# Output of a DFT surrogate for real and hypothetical materials

Formula & Symmetry & Case & Method & Ionization potential [eV] \\
\hline
C7H10N2O5 & P21 & (102) surface & ML-DFT (r2SCAN) & 6.02 \\
MgGa4S7(001) surface & No. 4 & - & ML-DFT (r2SCAN) & 6.45 \\
Li7IrO6(01-12) surface & No. 146 & - & ML-DFT (r2SCAN) & 3.48 \\
RbCa3SnI3Br6 & Cmcm & (130) surface & ML-DFT (r2SCAN) & 5.91 \\